Predictions of a model fitted to DFT for known or invented materials (not simulated directly)

Ba2Sc12Ir9Pd13 in Cmc2_1, #36 by ML-DFT-r2SCAN => enthalpy of formation -0.88 eV per atom